These calculated values have been blurred a little, so none is exact.

The ΔE_seg per defect for the C-decorated Cu Σ5(210) grain boundary (one C atom in each of interstitial voids 1 and 2), according to approximate r2SCAN (Ansatz, relaxing), is about -1.51 eV.
Approximate DFT (r2SCAN) ΔE_seg per defect for the 2-fold supercell of a Σ3(111) iridium boundary with one H atom inserted in cavity 2 and another in cavity 3: -0.81 eV.
For the ΔE_seg per defect for a Σ13(510) grain boundary in Mo with C in hole 1, the approximate HSE06 (Ansatz, on a learned potential's structure, coarse mesh) value is -2.80 eV.
The ΔE_seg per defect that approximate r2SCAN (Ansatz, on a learned potential's structure, coarse mesh) assigns to the S-doped Ru (10-12) GB (interstitial site 2) is -1.63 eV.
If you need the ΔE_seg per defect for a Σ19(116) grain boundary in W with B in hole 2, approximate r2SCAN (Ansatz, on a learned potential's structure, mesh ang: 32) gives about -4.3 eV.
